ML estimates for known or invented materials (not simulated directly)

monoclinic C10H10CdF4N2 in C2/c, No. 15
functional: ML-r2SCAN+rVV10
hole mass: 5.8 m_e

monoclinic O1 Rb2 Se2 Si1 in C2/m, No. 12
functional: ML-r2SCAN+rVV10
electron effective mass: 0.37 electron masses